## Zn₃Pt₄Sr₂Ge (P4̄m2)
ML-r²SCAN results
interband ε2 (0.75 eV): 48.1